About these data: all values are estimated by a machine-learned model of the named method and are neither calculated nor measured. Some random noise has been added.

Evaluating the relaxed separation energy per unit area for the Nb(110)/Ta2B(101) (CuAl2 structure) boundary decorated with a sheet density of 1.1e15 Zr atoms per cm² (remark: this method has passed no lab check, and failed one on pairs that react) with surrogate r2SCAN+rVV10 gives about 3.34 J/m2.
The surrogate HSE06 number for the capture energy (drop in energy on adding one neutral interstitial to the neutral cluster) of the complex formed when an extra Ru atom between lattice sites joins the dopant-decorated vacancy C2V in germanium is 4.2 eV.
As for a complex of Mo at a site normally held by Sc and Ru at an interstitial site at nearest-neighbour separation in Sc2O3, the defect binding energy (pair and separate parts all uncharged, positive means bound) with surrogate HSE06 comes out at about 0.7 eV.
Method: surrogate HSE06; property: binding energy (neutral pair relative to its separate neutral parts, positive if bound); structure: In0.5Ga0.5As, with In and Ga in alternate (001) planes (the real alloy is mostly random) containing Ti at a site normally held by Ga and an interstitial Pt atom as nearest neighbours; value: about 1.0 eV.
The value we adopt for the surrogate HSE06 complex binding energy (sum of the two neutral formation energies minus that of the neutral pair) of Nb at a site normally held by Si with the Cl_i defect as its nearest neighbour in silicon is 2.7 eV.
In the case of SiGe (F-43m) containing the S-on-Ge substitution and one vanadium atom in place of a host Ge atom as nearest neighbours, the neutral binding energy (referenced to the two isolated neutral defects, positive if pairing is favoured) from surrogate HSE06 is about 0.9 eV.
Method: surrogate HSE06; property: complex binding energy (sum of the two neutral formation energies minus that of the neutral pair); structure: one Li atom in an interstitial position and the Pd_Si substitutional defect side by side in Si (Fd-3m); value: about 1.54 eV.
Evaluating the best-site segregation energy (interface minus semiconductor interior) for substitutional S sitting between the RhSi film and the Ge(001) surface (remark: an idealized interface) with surrogate r2SCAN gives -2.66 eV.
